Calculated results with some random noise added

[approximate HSE06] diamond (C), S on C's site next to a vacancy of C: charge transition level (-1/-2) below the conduction band minimum = 0.68 eV